ML-HSE06 hybrid DFT gives a substitutional Cl impurity at the O site in AgBiO<sub>2</sub> (silver bismuth oxide) [I-42d] (remark: further charges may be stable) an acceptor ionization energy (0/-) of 1.90 eV. ML-r2SCAN with HSE06 band edges predicts that the S vacancy in TlAg<sub>6</sub>BS<sub>6</sub> [P1] (remark: further charges may be stable) has an acceptor ionization energy (0/-) of 1.13 eV. ML-r2SCAN with HSE06 band edges gives C on P's site in MnP4 [P-1] (remark: further charges may be stable) an acceptor ionization energy (0/-) of 0.54 eV. ML-HSE06 hybrid DFT predicts that a substitutional W impurity at the Ta site in La<sub>6</sub>Ga<sub>11</sub>TaO<sub>28</sub> (lanthanum gallium tantalum oxide) [C2] (remark: further charges may be stable) has an acceptor ionization energy (0/-) of 4.55 eV. ML-HSE06 hybrid DFT predicts that a native Se interstitial in HfSe<sub>2</sub>I<sub>2</sub> [C2/m] (remark: further charges may be stable) has an acceptor ionization energy (0/-) of 1.44 eV. ML-r2SCAN with HSE06 band edges predicts that a substitutional N impurity at the As site in MgAs<sub>4</sub> (magnesium arsenide) [P4<sub>1</sub>2<sub>1</sub>2] (remark: further charges may be stable) has an acceptor ionization energy (0/-) of 1.40 eV. ML-HSE06 hybrid DFT gives the Se vacancy in ordered SrTe<sub>0.5</sub>Se<sub>0.5</sub> [Cm] (remark: further charges may be stable) an acceptor ionization energy (0/-) of 2.86 eV. ML-r2SCAN+rVV10 with HSE06 band edges predicts that a substitutional Al impurity at the Sr site in Sr<sub>2</sub>ZnBiP (strontium zinc bismuth phosphide) [P2<sub>1</sub>/m] (remark: further charges may be stable) has an acceptor ionization energy (0/-) of 0.64 eV. ML-r2SCAN with HSE06 band edges predicts that a substitutional Al impurity at the Si site in Zn<sub>2</sub>SiO<sub>4</sub> phase II (remark: further charges may be stable) has an acceptor ionization energy (0/-) of 1.64 eV. ML-r2SCAN with HSE06 band edges predicts that a substitutional F impurity at the O site in barite (BaSO<sub>4</sub>) (remark: further charges may be stable) has an acceptor ionization energy (0/-) of 3.50 eV. ML-r2SCAN with HSE06 band edges predicts that Pd on B's site in UB6O12 [R-3] (remark: further charges may be stable) has an acceptor ionization energy (0/-) of 2.88 eV. ML-DD-RSH-CAM gives Nb on Zr's site in SrZr(PO4)2 [P-1] (remark: further charges may be stable) an acceptor ionization energy (0/-) of 5.83 eV. ML-DD-RSH-CAM predicts that the O vacancy in Ba<sub>2</sub>InNbO<sub>6</sub> (barium indium niobium oxide) [Fm-3m] (remark: further charges may be stable) has an acceptor ionization energy (0/-) of 5.08 eV. ML-r2SCAN with HSE06 band edges predicts that the P vacancy in LaP<sub>3</sub>O<sub>9</sub> [Pnma] (remark: further charges may be stable) has an acceptor ionization energy (0/-) of 2.88 eV. ML-HSE06 hybrid DFT predicts that a substitutional I impurity at the O site in Ba<sub>2</sub>ScInO<sub>5</sub> (barium scandium indium oxide) [Cmc2<sub>1</sub>] (remark: further charges may be stable) has an acceptor ionization energy (0/-) of 3.71 eV. ML-r2SCAN with HSE06 band edges gives a substitutional As impurity at the O site in Sr<sub>2</sub>DyRuO<sub>6</sub> (strontium dysprosium ruthenium oxide) [P2<sub>1</sub>/c] (remark: further charges may be stable; 4f levels left out) an acceptor ionization energy (0/-) of 1.89 eV. ML-HSE06 hybrid DFT predicts that a substitutional vanadium impurity at the Mg site in intermetallic Ba<sub>2</sub>MgBi<sub>2</sub> [Cmc2<sub>1</sub>] (remark: further charges may be stable) has an acceptor ionization energy (0/-) of 0.94 eV. ML-r2SCAN with HSE06 band edges gives a substitutional O impurity at the F site in AgAuF<sub>4</sub> (silver gold fluoride) [I4/mcm] (remark: further charges may be stable) an acceptor ionization energy (0/-) of 2.09 eV. ML-HSE06 hybrid DFT predicts that the N vacancy in Ba<sub>2</sub>NbN<sub>3</sub> (barium niobium nitride) [C2/c] (remark: further charges may be stable) has an acceptor ionization energy (0/-) of 2.93 eV. ML-HSE06 hybrid DFT gives the C vacancy in Zn<sub>4</sub>(C<sub>2</sub>S<sub>6</sub>)<sub>3</sub> [C2/m] (remark: further charges may be stable) an acceptor ionization energy (0/-) of 1.90 eV. ML-r2SCAN with HSE06 band edges gives the O vacancy in K<sub>2</sub>SeO<sub>3</sub> [P-3] (remark: further charges may be stable) an acceptor ionization energy (0/-) of 4.88 eV. ML-r2SCAN+rVV10 with HSE06 band edges predicts that Sb vacancy in CdIn4Sb4Se [R3m] (remark: further charges may be stable) has an acceptor ionization energy (0/-) of 0.19 eV. ML-DD-RSH-CAM predicts that S on Bi's site in Bi2Te2S [R-3m] (remark: further charges may be stable) has an acceptor ionization energy (0/-) of 0.34 eV. ML-HSE06 hybrid DFT predicts that a substitutional Al impurity at the Hf site in NaHf<sub>2</sub>(AsO<sub>4</sub>)<sub>3</sub> [R-3c] (remark: further charges may be stable) has an acceptor ionization energy (0/-) of 0.91 eV. ML-DD-RSH-CAM predicts that antisite S on the Hg sublattice in Mg<sub>3</sub>In<sub>2</sub>HgSe<sub>3</sub>S<sub>4</sub> [P-43m] (remark: further charges may be stable) has an acceptor ionization energy (0/-) of 2.15 eV. ML-HSE06 hybrid DFT predicts that Al on Hf's site in BaHfF6 [Cmme] (remark: further charges may be stable) has an acceptor ionization energy (0/-) of 2.02 eV. ML-HSE06 hybrid DFT gives a substitutional C impurity at the O site in ordered Na<sub>0.5</sub>Li<sub>0.5</sub>PO<sub>3</sub> [C2/c] (remark: further charges may be stable) an acceptor ionization energy (0/-) of 3.51 eV. ML-HSE06 hybrid DFT predicts that a substitutional N impurity at the H site in ordered Cs<sub>0.5</sub>Na<sub>0.5</sub>SH [I4/m] (remark: further charges may be stable) has an acceptor ionization energy (0/-) of 3.56 eV. ML-r2SCAN with HSE06 band edges predicts that a substitutional Ca impurity at the Rb site in Rb<sub>2</sub>KCdH<sub>5</sub> (rubidium potassium cadmium hydride) [I4/mcm] (remark: further charges may be stable) has an acceptor ionization energy (0/-) of 3.74 eV. ML-r2SCAN+rVV10 with HSE06 band edges gives a substitutional B impurity at the Ge site in MgGeSe<sub>2</sub> [P-3m1] (remark: further charges may be stable) an acceptor ionization energy (0/-) of 0.38 eV. ML-r2SCAN+rVV10 with HSE06 band edges gives N on Te's site in Li2FeAlTe4 [I-4] (remark: further charges may be stable) an acceptor ionization energy (0/-) of 0.30 eV. ML-r2SCAN with HSE06 band edges gives a substitutional Gd impurity at the Na site in Cs<sub>2</sub>NaScF<sub>6</sub> (cesium sodium scandium fluoride) [Fm-3m] (remark: further charges may be stable; 4f levels left out) an acceptor ionization energy (0/-) of 8.32 eV.